# A fitted model's guesses (not calculations)

When Nd3Ga4Fe2Ni8 in C2/m, monoclinic is calculated with ML-r2SCAN, the reflectivity at 650 nm is 59.1 %.
We ran ML-r2SCAN on AlHfCoPd in F-43m and found that its reflectivity at 650 nm is 47.7 %.
We ran ML-r2SCAN on BaMg2Ga2 in I4/mmm, tetragonal and found that its reflectivity at 650 nm is 57.7 %.
We ran ML-r2SCAN on VZrZn2In in Amm2, orthorhombic and found that its reflectivity at 650 nm is 52.2 %.
When Sr2Mn4InGa3 in P-4m2, tetragonal is calculated with ML-r2SCAN, the reflectivity at 650 nm is 53.6 %.
When Rh5Cu2GaSb2 in P4/mbm is calculated with ML-r2SCAN, the reflectivity at 650 nm is 54.8 %.
We ran ML-r2SCAN on Co5Fe4Ge in P4/mmm, tetragonal and found that its reflectivity at 650 nm is 55.8 %.
When HfSc13Al6 in P63/mmc, hexagonal is calculated with ML-r2SCAN, the reflectivity at 650 nm is 54.8 %.
When In2GaBe in Cmc21, orthorhombic is calculated with ML-r2SCAN, the reflectivity at 650 nm is 81.5 %.
We ran ML-r2SCAN on TbZn4Os in F-43m, cubic and found that its reflectivity at 650 nm is 51.1 %.
When Y3Mg3In8 in Immm, orthorhombic is calculated with ML-r2SCAN, the reflectivity at 650 nm is 61.7 %.
When LuZrGa10Co2 in I4/mmm, tetragonal is calculated with ML-r2SCAN, the reflectivity at 650 nm is 57.2 %.